Approximate values from a learned model for known or invented materials (not calculations):

Al₃AgP₂Te₂ [P4̄m2]; ML-r2SCAN+rVV10; estimated V(dE_g/dV): 1.8 eV
C₁₇H₁₃F₃O [P1̄]; ML-r2SCAN+SOC; spin-splitting parameter α of the conduction band: 0.000 eV Å
Sn₂Pd₉Mn [P4/mmm]; ML-r²SCAN; 633 nm reflectance: 63 %
hexagonal perovskite rubidium nickel chloride; ML-r2SCAN+U+rVV10; volume per atom: 24 Å³ per atom
CaSn [I4/mmm]; ML-r²SCAN; lowest principal unscreened plasma frequency: 1.9 eV
a-Si:H (95 at.% Si and 5 at.% H, 2.280 g/cm3); ML-r2SCAN+rVV10 (remark: a learned potential made the glass); avg. bond length: 2.35 Å
K3Li3SiTe2W3S12 [P21/c]; ML-r2SCAN+rVV10 shifted to the HSE06 gap; threshold energy for direct absorption of 10 per micrometer: 2.9 eV
CoBi3Cu2 [Cmmm]; ML-GGA-PBEsol; Young modulus: 65 GPa
V₄Zr₂Sr₃N₇ [P1̄]; ML-r²SCAN; dielectric loss factor ε″ at 633 nm wavelength: 11
a-TiSbSe (atomic ratio Ti:Sb:Se = 19:47:34); ML-r2SCAN+rVV10 (remark: a learned potential made the glass); ⟨CN⟩: 4
SrTiSi₅Ag₆Ru₆ [Cmc2₁]; ML-r²SCAN; reflectance at the dip: 46 %
LuPt2 [P63/mmc]; ML-r²SCAN; longitudinal wave speed c_L: 3.9 km s⁻¹
TiTaYN₃ [P4/mmm]; ML-r²SCAN; product of electrical resistivity ρ and carrier mean free path λ: 12 ×10⁻¹⁶ Ω m²
Nd6RuPd2 [P-62m]; ML-r²SCAN; volume per atom: 27 Å³ per atom
ReCaSr₂O₆ [Fm3̄m]; ML-r²SCAN; interband ε_2 at 5 eV: 2.5
Al₃Ir₂La₄ [C2/m]; ML-r²SCAN; Pugh's ratio B/G: 2.1
HgCs₄P₂ [R3̄m], calculated at 300 K; ML-r2SCAN+rVV10; median lifetime of the phonons responsible for heat conduction: 11 ps
WRaO₄ [Pnma]; ML-r²SCAN; bandgap (r2SCAN, SOC not included): 4.4 eV
MoLaAs [P6̄2m]; ML-r²SCAN; colour parameter L*: 75
Sc₆Si₂LaTe₃ [C2/m]; ML-r²SCAN; 650 nm reflectance: 43 %
Sn₃P₄S₉ [Pna2₁]; ML-r²SCAN; cohesive energy (E_coh): 3.4 eV atom⁻¹
Al₁₀FeTe₆Pd₂Pt₉ [P4/nmm]; ML-r²SCAN; 450 nm reflectance: 45 %
Ca8Rh3Cu [P4/mmm]; ML-r²SCAN; average sound velocity: 2.4 km s⁻¹
MgCoGaO4 [P4122]; ML-r2SCAN+U and HSE06; largest longitudinal component of the piezoelectric stress tensor in any direction: 0.0 C/m²